Estimated by a model fitted to DFT

TaN-terminated ε-TaN-structured TaN (0001) with a Cr (110) overlayer; ML-estimated r2SCAN+rVV10 (remark: this method has passed no lab check, and failed one on pairs that react); reversible work per unit area to separate the interface into two free surfaces 3.61 J m⁻²
hexagonal Tb (101̄1) on hexagonal MoP (0001); ML-estimated r2SCAN+rVV10; work per unit area to separate the interface into two free surfaces 3.88 J m⁻²
Pm-3m PbTiO3(100) on Fm-3m Xe(110); ML-estimated r2SCAN+rVV10; work per unit area to separate the interface into two free surfaces 0.19 J m⁻²
cubic TiRu (110) on cuprite Cu₂O (110); ML-estimated r2SCAN+rVV10 (remark: this method failed a lab check: work of separation); work per unit area to separate the interface into two free surfaces 3.14 J m⁻²
Pm-3m RuAl(100) on P21/c Ba3P14(010); ML-estimated r2SCAN+rVV10 (remark: this method failed a lab check: work of separation); work per unit area to separate the interface into two free surfaces 4.01 J m⁻²
cubic La (111) on rhombohedral AlF₃ (101̄1); ML-estimated r2SCAN+rVV10 (remark: this method failed a lab check: work of separation); work per unit area to separate the interface into two free surfaces 1.32 J m⁻²
cubic AgBr (111) on trigonal CaMg₂N₂ (0001); ML-estimated r2SCAN+rVV10; work per unit area to separate the interface into two free surfaces 0.81 J m⁻²
spinel MgSc₂S₄ (110) on tetragonal AlInAs₂ (100) [zincblende (110)]; ML-estimated r2SCAN+rVV10; work per unit area to separate the interface into two free surfaces 0.84 J m⁻²
MgCu2-type NdPt₂ (100) on cubic Ir (111); ML-estimated r2SCAN+rVV10; work per unit area to separate the interface into two free surfaces 3.83 J m⁻²
hexagonal Zr (101̄0) on cubic MgAg (111); ML-estimated r2SCAN+rVV10; work per unit area to separate the interface into two free surfaces 2.61 J m⁻²
cubic LaRu₂ (110) on monoclinic Y₂MoO₆ (010); ML-estimated r2SCAN+rVV10 (remark: this method failed a lab check: work of separation); work per unit area to separate the interface into two free surfaces 2.16 J m⁻²
cubic Cu₃Au (111) on MAX-phase Ti₂GaN (101̄1); ML-estimated r2SCAN+rVV10; work per unit area to separate the interface into two free surfaces 2.54 J m⁻²
hexagonal Ti₂AlC (0001) on AlB2-type YbSi₂ (101̄1); ML-estimated r2SCAN+rVV10; work per unit area to separate the interface into two free surfaces 3.52 J m⁻²
cubic ScB₁₂ (100) on rhombohedral Ti₅Al₂C₃ (0001); ML-estimated r2SCAN+rVV10; work per unit area to separate the interface into two free surfaces 5.05 J m⁻²
face-centered cubic Au (111) on orthorhombic Sc₂Se₃ (001); ML-estimated r2SCAN+rVV10 (remark: this method failed a lab check: work of separation); work per unit area to separate the interface into two free surfaces 0.95 J m⁻²
cubic Ir (111) on tetragonal BaZrN₂ (001); ML-estimated r2SCAN+rVV10 (remark: this method failed a lab check: work of separation); work per unit area to separate the interface into two free surfaces 1.67 J m⁻²
tetragonal AgAlSe₂ (101) on tetragonal K₂PtCl₄ (100); ML-estimated r2SCAN+rVV10; work per unit area to separate the interface into two free surfaces 0.23 J m⁻²
cubic Yb (111) on tetragonal TiGa₃ (001); ML-estimated r2SCAN+rVV10; work per unit area to separate the interface into two free surfaces 2.21 J m⁻²
orthorhombic RuP₂ (101) on cubic ZnTe (100); ML-estimated r2SCAN+rVV10; work per unit area to separate the interface into two free surfaces 1.31 J m⁻²
Cmcm ZrSi2(010) on Fm-3m CdO(100); ML-estimated r2SCAN+rVV10 (remark: this method failed a lab check: work of separation); work per unit area to separate the interface into two free surfaces 2.67 J m⁻²
trigonal AgScSe₂ (101̄0) on hexagonal ZnO (101̄0); ML-estimated r2SCAN+rVV10; work per unit area to separate the interface into two free surfaces 0.85 J m⁻²
fluorite-type PtIn₂ (111) on tetragonal BiOI (001); ML-estimated r2SCAN+rVV10 (remark: this method failed a lab check: work of separation); work per unit area to separate the interface into two free surfaces 0.37 J m⁻²
β-DyH₂ (111) on cubic Rb₂PtCl₆ (111); ML-estimated r2SCAN+rVV10 (remark: this method failed a lab check: work of separation); work per unit area to separate the interface into two free surfaces 1.26 J m⁻²
Fm-3m Cu(111) on Pnnm FeSe2(001); ML-estimated r2SCAN+rVV10 (remark: this method failed a lab check: work of separation); work per unit area to separate the interface into two free surfaces 1.93 J m⁻²
bct In (110) on monoclinic ScTaO₄ (010); ML-estimated r2SCAN+rVV10 (remark: this method failed a lab check: work of separation); work per unit area to separate the interface into two free surfaces 0.46 J m⁻²
orthorhombic CuTe (001) on hexagonal ZrB₂ (0001); ML-estimated r2SCAN+rVV10; work per unit area to separate the interface into two free surfaces 2.21 J m⁻²
CsCl-type ErMg (100) on B2 TmTl (110); ML-estimated r2SCAN+rVV10; work per unit area to separate the interface into two free surfaces 2.08 J m⁻²
I-43d Sc4C3(100) on R-3 BaSnF6(10-10); ML-estimated r2SCAN+rVV10; work per unit area to separate the interface into two free surfaces 2.68 J m⁻²
P63/mmc Ru(10-10) on Fm-3m Co2FeGa(100); ML-estimated r2SCAN+rVV10; work per unit area to separate the interface into two free surfaces 5.44 J m⁻²
β-Co (111) on cubic Hg₃S₂Cl₂ (100); ML-estimated r2SCAN+rVV10 (remark: this method failed a lab check: work of separation); work per unit area to separate the interface into two free surfaces 2.24 J m⁻²
R-3m Sb(0001) on I41/amd ThCl4(100); ML-estimated r2SCAN+rVV10 (remark: this method failed a lab check: work of separation); work per unit area to separate the interface into two free surfaces 0.18 J m⁻²
Pm-3m CoGa(110) on Pnma CaSnO3(001); ML-estimated r2SCAN+rVV10 (remark: this method failed a lab check: work of separation); work per unit area to separate the interface into two free surfaces 1.57 J m⁻²